Surrogate-model predictions

At the estimated hybrid DFT (HSE06) level, the (Co_i–Sc_Hf) defect complex in monoclinic hafnium dioxide (No. 14) shows a pairing energy for Sc_Hf^{-1} + Co_i^{-1} → (Sc_Hf-Co_i)^{-2} (positive if bound) of 0.09 eV.